Estimates, from a fitted model

Each compound, then its ML-estimated static dielectric constant ε_s
Bi₃CaRb₃SeO₁₀, 16
Co₂SiF₁₀, 5.1
Ho2HfMgO6, 18
Cs₃N, 11
CuI2, 7.9
K₀.₉Cs₀.₁H, 8
BiSiTaO₆ (Pbcn, orthorhombic), 51
TiZn₂K₂GeO₇, 11
Nb₂LiSrHO₇, 48
Ba₁.₈Sr₀.₂YbCe₀.₀₁₈NbO₆.₀₄, 35
CeTeSO₇, 9
Co₉Ta₂P₂O₁₉, 12
MgPdO3, 11
SiZn₂ (Fm3̄m, cubic), 20
NbLa₇O₁₃, 24
Mn2Te3Se8, 20
Al0.9In0.1N (P63mc), 10
SnTa₂NdBO₉, 38
BeGaSiHO₅, 7.0
YRb₃Br₆, 6.2
BaO₃Li₄, 13
Lu₂PbBa₂O₆, 31
BeMgI₄, 5.5
FeScSO₂, 17
EuTaCa₂O₆ (Fm3̄m, cubic), 29
SnCl₄, 4.5
Al₅SnSrK₅O₁₂, 9
RhCdScO₄, 12
MnCr(PS4)2, 9
CsAl₀.₅₆W₁.₄₄O₆, 9
WHgBa₂S₆, 19
Ba₁.₉₄Ca₀.₀₆TaInGd₀.₀₃₆S₆.₀₅, 29